Formula & Space group & System & Theory & Remark & Result \\
\hline
Nb2 O7 Si1 & C2/c & (010) surface, from the bulk band edges & ML-HSE & - & VBM depth below vacuum 9.16 eV \\
Cr1 Ir6 W1 & P4/mmm & (110) surface & ML-r²SCAN & - & E_vac − EF 4.70 eV \\
S in the Pd matrix (T = 900 K) & - & - & ML-r²SCAN & - & intergranular segregation free energy -1.02 eV \\
Cs3Na2LiZnCd2S6 & P-1 & - & ML-r²SCAN & - & rigidity modulus 12.1 GPa \\
Rb2BaNb2O7 & C2/m & O vacancy, in the growth that favours it most & ML-r²SCAN with HSE06 band edges & further charges may be stable & formation energy (EF = Eg/2) -2.12 eV \\
Sr2Au3Y5 & Ibam & Au and Y on each other's sites, charge: 0 & ML-r²SCAN & - & formation energy of a pair of neighbouring anti-site defects 1.67 eV \\
O4 Sn1 Zn2 & P2/c & (10-1) surface & ML-r²SCAN & - & VBM depth below vacuum 6.24 eV \\
Co5 Cr1 La12 S3 & Pmmn & (011) surface & ML-r²SCAN+rVV10 & - & surface energy 0.92 J/m² \\
Al1 Mo1 Se8 V3 & R3m & - & ML-HSE & - & estimated energy gap 0.92 eV \\
D88 Ti₅Si₃(10-10)/orthorhombic Bi₂TeO₅(100) junction & - & - & ML-r²SCAN+rVV10 & this method failed a lab check & ideal work of separation (W_sep) 4.32 J/m² \\
orthorhombic SiS₂(110) with a fcc Cu(111) overlayer & - & - & ML-r²SCAN+rVV10 with HSE06 band edges & this method failed a lab check & n-SBH 0.91 eV \\
SnV2O5 & Pmmn & - & ML-r²SCAN+U & - & total (electronic + ionic) dielectric constant 13.2 \\